# Learned estimates of DFT results for real and hypothetical materials (not calculations)

[ML-r2SCAN] a-Y2O3-SiO2-Ta2O5-SrO (molar ratio 35.3:39.7:11.8:13.2) (remark: a learned potential made the glass): estimated E_g (with band tails) = 4.21 eV